# Surrogate-model predictions (not calculations)

When the junction between In0.5Al0.5As0.6875Sb0.3125 and In0.4375Ga0.5625Sb, (001) orientation, at the in-plane lattice constant of GaAs is calculated with ML-HSE06 with spin–orbit coupling (remark: this method failed a lab check), the E_v(In0.5Al0.5As0.6875Sb0.3125) - E_v(In0.4375Ga0.5625Sb) is -0.88 eV.

When the junction between Al0.3125Ga0.6875As and Hg0.125Zn0.875S0.0625Se0.9375, (001) orientation, at the in-plane lattice constant of Si0.125Ge0.875 is calculated with ML-HSE06 with spin–orbit coupling (remark: this method failed a lab check), the E_v(Al0.3125Ga0.6875As) - E_v(Hg0.125Zn0.875S0.0625Se0.9375) is 0.61 eV.